LaTi2Pt2 [I4/mmm] was studied in ML-r2SCAN, where its absorptive part ε_2 of the interband dielectric function averaged from 800 to 2500 nm equals 28.9. Within ML-r2SCAN, BiScTeO6 [P-31c] is found to have a hydrostatic pressure coefficient of the energy gap of -4 meV/GPa. NaLiTa2Se4 [P-3m1] was studied in ML-r2SCAN, where its 33 component of the elastic stiffness tensor in Voigt notation equals 127 GPa. Within ML-HSE06 + spin-orbit coupling, the In0.6875Ga0.3125P/GaAs0.5625P0.4375 heterojunction on a (001) GaAs substrate is found to have an estimated bandgap of In0.6875Ga0.3125P of 1.66 eV.